{"compound": "BaZr0.5Sn0.5O3/BaTiO3 on LaInO3(001)", "method": "an ML model of a dielectric-dependent hybrid with spin–orbit coupling", "remark": "this method failed a lab check", "hole barrier from the first layer into the second [eV]": -0.86}
{"compound": "K0.5Na0.5SbO3–calcium hafnate heterointerface, (001) orientation, at the in-plane lattice constant of Ba0.5Ca0.5SnO3", "method": "an ML model of a dielectric-dependent hybrid with spin–orbit coupling", "remark": "this method failed a lab check", "hole barrier from the first layer into the second [eV]": -0.10}
{"compound": "PbZr0.25Ti0.75O3/AgTa0.25Sb0.75O3 on Sr0.5Ca0.5HfO3(001)", "method": "an ML model of a dielectric-dependent hybrid with spin–orbit coupling", "remark": "this method failed a lab check", "hole barrier from the first layer into the second [eV]": 0.50}
{"compound": "LaScO3/SrHfO3 on GdScO3(001)", "method": "an ML model of a dielectric-dependent hybrid with spin–orbit coupling", "remark": "this method failed a lab check", "hole barrier from the first layer into the second [eV]": 0.57}
{"compound": "LaAl0.25Sc0.75O3/PbZr0.5Hf0.5O3 on Ba0.5Pb0.5HfO3(001)", "method": "an ML model of a dielectric-dependent hybrid with spin–orbit coupling", "remark": "this method failed a lab check", "hole barrier from the first layer into the second [eV]": -0.73}
{"compound": "β-Ga2O3–β-Al1.25Ga0.75O3 heterointerface, (001) orientation, at the in-plane lattice constant of β-Al1.25In0.25Ga0.5O3", "method": "an ML model of a dielectric-dependent hybrid with spin–orbit coupling", "remark": "this method failed a lab check", "hole barrier from the first layer into the second [eV]": 0.19}
{"compound": "CaSnO3/Ba0.5Pb0.5TiO3 on BaSnO3(001)", "method": "an ML model of a dielectric-dependent hybrid with spin–orbit coupling", "remark": "this method failed a lab check", "hole barrier from the first layer into the second [eV]": -1.37}
{"compound": "Y0.5Bi0.5Al0.25In0.75O3–La0.5Bi0.5InO3 heterointerface, (001) orientation, at the in-plane lattice constant of AgTa0.25Nb0.75O3", "method": "an ML model of a dielectric-dependent hybrid with spin–orbit coupling", "remark": "this method failed a lab check", "hole barrier from the first layer into the second [eV]": 0.11}